formula	space group	case	functional	remark	energy of defect formation with the Fermi level at the gap centre [eV]
AgPbRhF6	P42nm	Pb vacancy, in the growth that favours it most	ML-r²SCAN with HSE06 band edges	further charges may be stable	-0.20
cadmium magnesium selenide CdMg4Se5	R3m, No. 160	vacant Se site (Va_Se), at the allowed chemical potentials that minimize its formation energy	ML-r²SCAN with HSE06 band edges	further charges may be stable	1.52